Estimates for ideal, clean interfaces

crystal	functional	work of separation W<sub>sep</sub> [J/m²]
Pm-3m BaMoO<sub>3</sub>(110)/Fm-3m TaC(100) junction	estimated r2SCAN+rVV10	1.16
R-3m RbSmO<sub>2</sub>(10-11)/P6<sub>3</sub>mc CdBr<sub>2</sub>(0001) junction	estimated r2SCAN+rVV10	0.3
P6/mmm HfB<sub>2</sub>(10-11)/Pm-3m ZrRu(100) junction	estimated r2SCAN+rVV10	4.59
Pm-3m FeNi<sub>3</sub>(110)/P4/mcc NbTe<sub>4</sub>(100) junction	estimated r2SCAN+rVV10	2